Surrogate-model predictions

Q: What does ML-r²SCAN give for Bi migration by the vacancy mechanism in SiC (P63mc) (4H, on Si's site, paired with a vacancy of Si, charge +3)?
A: The migration barrier is 6.53 eV.

Task: estimate the ML-estimated HSE06 result for the F_O–Ni_i complex in theta-Al2O3 (remark: shallow levels aren't counted).
Answer: trap level Et − Ev (+/−) 5.74 eV

Q: What does ML-predicted HSE06 give for the S_N–Li_i complex in wurtzite GaN (P63mc, #186)?
A: The binding energy (neutral defects, positive = bound) is -0.42 eV.

Task: estimate the ML-estimated HSE06 result for the Fe_Hf–Ti_Hf complex in monoclinic HfO2.
Answer: binding energy ((Fe_Hf–Ti_Hf) (q = -1) from Fe_Hf (q = -1) + Ti_Hf (q = 0), positive = bound) 0.08 eV

Task: estimate the surrogate HSE06 result for Al on Cd's site next to a vacancy of Te in zinc-blende CdTe (F-43m) (remark: shallow levels aren't counted).
Answer: trap level Et − Ev (3+/+) 0.79 eV

Task: estimate the ML-r²SCAN result for Te_i migration in zinc-blende GaAs (F-43m, #216) (1+ charge state).
Answer: migration barrier 1.07 eV

Task: estimate the estimated HSE06 result for P_i migration in bixbyite In2O3 (Ia-3, #206) (1- charge state).
Answer: migration barrier 1.72 eV

Q: What does surrogate HSE06 give for the Be_In–Li_Zn complex in monoclinic ZnGaInO4 (P2/m, #10) (ordered alloy)?
A: The binding energy (neutral defects, positive = bound) is 0.55 eV.

Q: What does ML-estimated HSE06 give for Mg on Mo's site next to W on Mo's site in 2H-MoS2 (P63/mmc) (remark: shallow levels aren't counted)?
A: The trap level Et − Ev (2−/3−) is 1.01 eV.

Task: estimate the ML-HSE06 result for the Te_O–Y_Cu complex in cuprite Cu2O.
Answer: binding energy ((Te_O–Y_Cu) (q = +1) from Te_O (q = 0) + Y_Cu (q = +1), positive = bound) 0.3 eV

Q: What does ML-predicted HSE06 give for the Al_Zn–Si_Zn complex in cubic ZnTe (F-43m, #216)?
A: The binding energy (neutral defects, positive = bound) is 0.51 eV.

Task: estimate the surrogate HSE06 result for Mn on Zr's site next to N on O's site in HfZrO4 (Pc) (an ordered alloy).
Answer: binding energy ((Mn_Zr–N_O) (q = +4) from Mn_Zr (q = 0) + N_O (q = +4), positive = bound) 1.73 eV

Q: What does estimated HSE06 give for the O_La–Ta_Al complex in rhombohedral perovskite AlLaO3 (remark: shallow levels aren't counted)?
A: The trap depth Ec − Et (−/2−) is 1.1 eV.

Q: What does estimated HSE06 give for Se on Ge's site next to interstitial Co in diamond-cubic Ge (Fd-3m) (remark: shallow levels aren't counted)?
A: The trap level Et − Ev (2+/+) is 0.46 eV.

Q: What does ML-predicted HSE06 give for the Li_Ga–Se_O complex in monoclinic Ga2O3?
A: The binding energy (Fermi energy at mid-gap, positive = bound) is 1.46 eV.

Task: estimate the surrogate HSE06 result for the Fe_Al–S_N complex in wurtzite AlN (P63mc, #186).
Answer: binding energy ((Fe_Al–S_N) (q = -1) from Fe_Al (q = -1) + S_N (q = 0), positive = bound) 0.93 eV

Task: estimate the ML-r²SCAN result for vacancy-assisted diffusion of substitutional lanthanum on zinc sites in zinc-blende ZnSe (F-43m, #216) (1- charge state).
Answer: migration barrier 1.8 eV

Task: estimate the surrogate HSE06 result for Lu on Si's site next to Mo on Hf's site in HfSiO4 (I41/amd).
Answer: binding energy ((Lu_Si–Mo_Hf) (q = -2) from Lu_Si (q = -1) + Mo_Hf (q = -1), positive = bound) 0.03 eV

Q: What does ML-HSE06 give for Na on Y's site next to interstitial H in cubic Y2O3 (Ia-3)?
A: The binding energy ((Na_Y–H_i) (q = -3) from Na_Y (q = -2) + H_i (q = -1), positive = bound) is -0.53 eV.

Task: estimate the ML-predicted HSE06 result for the Cr_i–F_i complex in rutile TiO2.
Answer: binding energy ((Cr_i–F_i) (q = +2) from Cr_i (q = +3) + F_i (q = -1), positive = bound) 0.42 eV

Q: What does ML-estimated HSE06 give for the Si_C–Sn_C complex in diamond (C)?
A: The binding energy (Fermi energy at the conduction band edge, positive = bound) is -3.18 eV.

Q: What does estimated HSE06 give for C on Zn's site next to Si on O's site in wurtzite ZnO (P63mc)?
A: The binding energy ((C_Zn–Si_O) (q = 0) from C_Zn (q = 0) + Si_O (q = 0), positive = bound) is 2.44 eV.

Q: What does ML-predicted HSE06 give for Mg on La's site next to interstitial K in hexagonal La2O3 (P-3m1) (remark: shallow levels aren't counted)?
A: The trap depth Ec − Et (0/−) is 0.01 eV.

Q: What does ML-estimated r²SCAN give for Ag migration by the interstitial mechanism in ZrO2 (P42/nmc) (tetragonal, charge +2)?
A: The migration barrier is 1.58 eV.

Q: What does ML-HSE06 give for Se on S's site next to interstitial Co in 2H-WS2 (P63/mmc)?
A: The binding energy ((Se_S–Co_i) (q = +1) from Se_S (q = 0) + Co_i (q = +1), positive = bound) is -0.08 eV.

Q: What does surrogate r²SCAN give for Fe migration by the interstitial mechanism in LiTaO3 (R3c) (rhombohedral, charge +3)?
A: The migration barrier is 1.77 eV.

Q: What does ML-HSE06 give for the As_O–Ti_Ge complex in hexagonal GeO2 (remark: shallow levels aren't counted)?
A: The trap depth Ec − Et (0/−) is 2.01 eV.

Task: estimate the ML-estimated HSE06 result for Ti_i migration in zinc-blende BAs (F-43m, #216) (2+ charge state).
Answer: migration barrier 2.78 eV

Task: estimate the ML-predicted HSE06 result for the Mg_B–Na_B complex in cubic BN (F-43m, #216).
Answer: binding energy (Fermi energy at mid-gap, positive = bound) -0.82 eV

Task: estimate the ML-predicted HSE06 result for the B_Si–K_i complex in diamond cubic Si (Fd-3m, #227).
Answer: binding energy (neutral defects, positive = bound) 1.49 eV

Q: What does ML-HSE06 give for interstitial Li next to interstitial vanadium (V, which isn't a vacancy) in β-Si3N4 (P63/m) (remark: shallow levels aren't counted)?
A: The trap level Et − Ev (−/2−) is 5.64 eV.

Q: What does ML-predicted HSE06 give for the C_O–Y_Sc complex in bixbyite Sc2O3?
A: The binding energy ((C_O–Y_Sc) (q = +1) from C_O (q = +1) + Y_Sc (q = 0), positive = bound) is 0.29 eV.